Ru2W3Se2 [Immm, #71] was studied in ML-DFT (r2SCAN), where its estimated band gap equals 0.00 eV. Within ML-DFT (r2SCAN), SrSi6 [C2/c] is found to have an estimated band gap of 0.00 eV.